Bi7As9O24 in No. 1 by ML-r2SCAN -> Poisson ratio 0.230
K2PO3F in No. 62 by ML-r2SCAN -> Poisson ratio 0.300
Zr5V3CoS14 in P-4m2 by ML-r2SCAN -> Poisson ratio 0.260
Sc10Nb3FeNi6 in No. 160 by ML-r2SCAN -> Poisson ratio 0.321
Pd8SnGe2 in C2/m by ML-r2SCAN -> Poisson ratio 0.391
CoN in Cmcm by ML-r2SCAN -> Poisson ratio 0.316
IrSeF in No. 156 by ML-r2SCAN+rVV10 -> Poisson ratio 0.265
Mn4Ga3Ag4BS12 in No. 2 by ML-r2SCAN -> Poisson ratio 0.343
Al(SeO4)F in No. 15 by ML-r2SCAN -> Poisson ratio 0.234
Ba2MgAu4Si3 in No. 115 by ML-r2SCAN -> Poisson ratio 0.302
Ba3Tm2S6 in No. 139 by ML-r2SCAN+rVV10 -> Poisson ratio 0.312
Zr3Au2Al in No. 227 by ML-r2SCAN -> Poisson ratio 0.351